Note: every value here is a machine-learned estimate of the named method's result; none was calculated or measured. Some random noise has been added.

Next is Au(111)/SrO(001) (rock salt structure) with 8.3 atoms/nm² of S between film and substrate (remark: not checked against measurements), where surrogate r2SCAN puts the relaxed film-substrate work of separation at 0.33 J/m².
The surrogate r2SCAN+rVV10 work of separation after relaxation for Ag(001) in contact with Al-ended Ti2AlN(0001) (211 MAX structure) across an interface containing S at 1.09 monolayer coverage (remark: this method has passed no lab check, and failed one on pairs that react) is about 0.66 J/m2.
The surrogate r2SCAN+rVV10 value of the interfacial work of separation for a layer of CuZn(110) on a substrate of rock salt-type ZrN(001) with N impurities at 5.3e14 cm⁻² sandwiched between them (remark: this method has passed no lab check, and failed one on pairs that react) is 2.6 J/m2.
This section concerns CuPd(110) bonded to anti-anatase-type Mo2N(001) with B at 4.2 atoms per nm² in between (remark: not checked against measurements), whose separation energy per unit area (after relaxation, impurity kept on the side that minimizes the energy) in surrogate r2SCAN is about 2.23 J/m2.
Here the impurity-modified work of separation for the Co(0001)/X2 oxyorthosilicate-type Y2SiO5(001) interface with 1.3e15 Mg atoms per square centimetre (remark: not checked against measurements) is given by surrogate r2SCAN as 0.8 J/m².
Method: surrogate r2SCAN; property: interfacial work of separation (both surfaces relaxed, impurity retained by the one that binds it more strongly); structure: the Au(111)-on-TaSi2(11-21) (C40 structure) interface carrying B at an areal density of 9.6 nm^-2 (remark: not checked against measurements); value: about 1.6 J/m2.
The surrogate r2SCAN+rVV10 functional places the relaxed separation energy per unit area for Ir(111) bonded to tetragonal zirconia-type HfO2(101) with 4.5 S atoms per square nanometre in between (remark: this method failed a lab check: a work of adhesion's change between two substrates) at 0.42 J/m2.
In surrogate r2SCAN+rVV10, the impurity-modified work of separation associated with NiAl(110) deposited over 8.2e14 H atoms per square centimetre on tungsten carbide-type MoC(10-10) (remark: this method has passed no lab check, and failed one on pairs that react) is 1.3 J/m2.
Within surrogate r2SCAN+rVV10, the relaxed film-substrate work of separation for AgMg(110) on IrO2(100) (rutile structure) with S at a coverage of 0.58 ML trapped beneath the film (remark: this method has passed no lab check, and failed one on pairs that react) comes to 1.84 J/m².
The surrogate r2SCAN functional places the separation energy per unit area (after relaxation, impurity kept on the side that minimizes the energy) for Pd(001) in contact with O-ended PtCoO2(0001) (delafossite structure) across an interface containing Cl at a coverage of 0.82 ML (remark: not checked against measurements) at 0.06 J/m2.
The surrogate r2SCAN separation energy per unit area (after relaxation, impurity kept on the side that minimizes the energy) for the Ru(0001)/rutile-type RuO2(110) stack with a sheet density of 1.0e15 Cr atoms per cm² between the layers (remark: not checked against measurements) is 3.15 J/m2.
The separation energy per unit area (after relaxation, impurity kept on the side that minimizes the energy) obtained with surrogate r2SCAN+rVV10 for Nb(110) on TiN(001) (rock salt structure) with 7.8e14 atoms/cm² of N trapped beneath the film (remark: this method has passed no lab check, and failed one on pairs that react) is 2.0 J/m².
Note that the surrogate r2SCAN work of separation for an overlayer of Zn(0001) on C-ended tungsten carbide-type WC(0001) with F impurities at 9.8e14 cm⁻² at the buried interface (remark: not checked against measurements) is 2.7 J/m2.
